Estimated by a model fitted to DFT

Formula & Theory & Remark & Work of separation [J m⁻²] \\
\hline
film of cubic Li(111) on tetragonal Ti3Ge(110) & ML-predicted r2SCAN+rVV10 & - & 1.7 \\
film of hexagonal Ti2GaN(0001) on orthorhombic TiGe2(111) & ML-predicted r2SCAN+rVV10 & - & 3.7 \\
P-62m Pt2Ge(11-21) on R-3m Bi2Te2Se(0001) & ML-predicted r2SCAN+rVV10 & this method failed a lab check: work of separation & 0.8 \\
film of tetragonal BaNb4O6(001) on cubic GeTe(100) & ML-predicted r2SCAN+rVV10 & this method failed a lab check: work of separation & 1 \\